Surrogate-model predictions for real and hypothetical materials (not simulated directly)

| Crystal | Functional | Remark | Predicted Tauc optical gap [eV] |
|---|---|---|---|
| Al2O3/TiO2-doped ZrO2 glass (11.1 mol% Al2O3 and 8.9 mol% TiO2) | ML-r2SCAN with HSE06's shift | a learned potential made the glass; this method failed a lab check | 4.6 |
| amorphous Zr43La34Ta23 oxide | ML-r2SCAN with HSE06's shift | a learned potential made the glass; this method failed a lab check | 5.1 |